Estimates for ideal, clean interfaces

orthorhombic VB(010) covered by cubic LuS(100); ML-r²SCAN+rVV10; separation work 2.4 J/m2
cubic Rb₂O(110) covered by cubic MgTe₂(110); ML-r²SCAN+rVV10; separation work 1.3 J/m2
orthorhombic Ag₂GeS₃(010) covered by tetragonal Sn(100); ML-r²SCAN+rVV10 (remark: this method failed a lab check: work of separation); separation work 0.8 J/m2
P63/mmc Ti3Al(0001) on Fd-3m SrPd2(111); ML-r²SCAN+rVV10; separation work 2.6 J/m2